According to ML-r2SCAN shifted to the HSE06 gap, La₂BN₃ [C2/m, monoclinic] has a direct absorption at 589 nm of 1 per μm. At the ML-r2SCAN shifted to the HSE06 gap+SOC level, FrAtBr₂ [R3̄m, rhombohedral] shows a direct absorption at 589 nm of 0 per μm.